A fitted model's guesses for materials that may not exist (not simulated directly)

Formula  Method  Remark  Static dielectric constant ε_0
a-Te20Se80  ML-r²SCAN  a learned potential made the glass  13.8